Machine-learning estimates, not calculations

With ML-hybrid DFT (HSE06), we obtain for the O(i)-O(Si) complex in zinc-blende Si0.5Ge0.5 (modeled as an ordered alloy) (remark: shallow levels aren't counted) a (1+/2+) charge transition level above the VBM of 0.14 eV.
Calculations on C on Zr's site next to S on O's site in monoclinic ZrO2 [P21/c] with ML-estimated hybrid DFT (HSE06) (remark: shallow levels aren't counted) yield a (0/2+) charge transition level above the VBM of 2.15 eV.
Calculations on As on Mg's site next to Re on Mg's site in MgO [Fm-3m] with ML-predicted hybrid DFT (HSE06) (remark: shallow levels aren't counted) yield a (0/1+) charge transition level above the VBM of 4.21 eV.
Calculations on the Li(i)-K(i) complex in cubic diamond (C) with surrogate hybrid DFT (HSE06) (remark: shallow levels aren't counted) yield a (0/1+) charge transition level above the VBM of 3.44 eV.
With ML-predicted hybrid DFT (HSE06), we obtain for the Al(i)-V(As) complex in zinc-blende AlAs [F-43m] (remark: shallow levels aren't counted) a (2+/3+) charge transition level above the VBM of 0.13 eV.
Calculations on the Fe(i)-F(i) complex in c-Si with ML-hybrid DFT (HSE06) (remark: shallow levels aren't counted) yield a (0/1+) charge transition level above the VBM of 0.33 eV.
With surrogate hybrid DFT (HSE06), we obtain for Mg on Zn's site next to Ta on Zn's site in wurtzite ZnO [P63mc] (remark: shallow levels aren't counted) a (1+/2+) charge transition level above the VBM of 2.19 eV.
With surrogate hybrid DFT (HSE06), we obtain for the W(Hf)-Ta(Hf) complex in m-HfO2 (remark: shallow levels aren't counted) a (2+/3+) charge transition level above the VBM of 2.63 eV.
Calculations on the Zn(Si)-B(Si) complex in β-Si3N4 with surrogate hybrid DFT (HSE06) (remark: shallow levels aren't counted) yield a (0/1+) charge transition level above the VBM of 0.04 eV.
Calculations on Ti on Hf's site next to interstitial Ni in HfSiO4 [I41/amd] with surrogate hybrid DFT (HSE06) (remark: shallow levels aren't counted) yield a (0/1+) charge transition level above the VBM of 3.15 eV.
Calculations on the W(Ti)-Mg(Ti) complex in anatase (TiO2) with ML-predicted hybrid DFT (HSE06) (remark: shallow levels aren't counted) yield a (0/2+) charge transition level above the VBM of 0.95 eV.
Calculations on the C(i)-Ga(In) complex in bixbyite In2O3 [Ia-3] with estimated hybrid DFT (HSE06) (remark: shallow levels aren't counted) yield a (1+/2+) charge transition level above the VBM of 2.5 eV.
With ML-hybrid DFT (HSE06), we obtain for the Zn(Ga)-Re(In) complex in CuAu-type In0.5Ga0.5As (modeled as an ordered alloy) (remark: shallow levels aren't counted) a (0/1+) charge transition level above the VBM of 0.39 eV.
With estimated hybrid DFT (HSE06), we obtain for the Na(Mo)-Fe(Mo) complex in 2H-MoS2 [P63/mmc] (remark: shallow levels aren't counted) a (2-/1-) charge transition level above the VBM of 0.73 eV.
Calculations on Li on Al's site next to interstitial Li in wurtzite AlN [P63mc] with ML-predicted hybrid DFT (HSE06) (remark: shallow levels aren't counted) yield a (0/1+) charge transition level above the VBM of 0.58 eV.
With surrogate hybrid DFT (HSE06), we obtain for the V(B)-Ag(B) complex in h-BN [P63/mmc] (remark: shallow levels aren't counted) a (0/1+) charge transition level above the VBM of 0.85 eV.
Calculations on the Ni(i)-Si(Y) complex in cubic Y2O3 [Ia-3] with ML-hybrid DFT (HSE06) (remark: shallow levels aren't counted) yield a (1+/2+) charge transition level above the VBM of 2.85 eV.
With ML-estimated hybrid DFT (HSE06), we obtain for Sb on Si's site next to a vacancy of Si in 4H-SiC [P63mc] (remark: shallow levels aren't counted) a (3-/2-) charge transition level above the VBM of 2.76 eV.
With surrogate hybrid DFT (HSE06), we obtain for the V(O)-Se(O) complex in ZnGaInO4 [P2/m] (modeled as an ordered alloy) (remark: shallow levels aren't counted) a (0/2+) charge transition level above the VBM of 2.58 eV.
Calculations on Na on Ce's site next to Y on Ce's site in ceria (CeO2) [Fm-3m] with ML-hybrid DFT (HSE06) (remark: shallow levels aren't counted) yield a (4-/2-) charge transition level above the VBM of 1.6 eV.
With ML-predicted hybrid DFT (HSE06), we obtain for the V(O)-C(O) complex in rhombohedral AlLaO3 [R-3c] (remark: shallow levels aren't counted) a (0/1+) charge transition level above the VBM of 3.01 eV.
Calculations on the Ti(Zr)-Ga(Si) complex in zircon-type ZrSiO4 with ML-estimated hybrid DFT (HSE06) (remark: shallow levels aren't counted) yield a (2-/1-) charge transition level above the VBM of 4.39 eV.
With ML-estimated hybrid DFT (HSE06), we obtain for the Hf(Ga)-Cd(Ga) complex in wurtzite GaN (remark: shallow levels aren't counted) a (0/1+) charge transition level above the VBM of 0.07 eV.
Calculations on the Cr(i)-Si(Al) complex in α-Al2O3 [R-3c] with ML-predicted hybrid DFT (HSE06) (remark: shallow levels aren't counted) yield a (3+/4+) charge transition level above the VBM of 1.23 eV.